ML-r2SCAN+rVV10 predicts that a film of Os(0001) on Mo-terminated Mo₃Si(001) (remark: this method failed a lab check) has an interfacial work of separation of 4.64 J m-2.
ML-DFT-HSE06 predicts that a substitutional iron impurity at the gallium site in CdGa₄As₄S (R3m, rhombohedral) (remark: further charges may be stable) has an acceptor level (−1/0) above Ev of 0.40 eV.
ML-DFT-r2SCAN gives a neutral nickel vacancy in Ni₄S₃ (C2/c, monoclinic) (Ni-rich) an energy of formation of 0.59 eV.
ML-DFT-r2SCAN gives the Y–Ru antisite pair in Ca₃YTaIrRu (P2₁/m, monoclinic) (charge: 0) a swap energy ΔE_swap for two nearby atoms of 2.63 eV.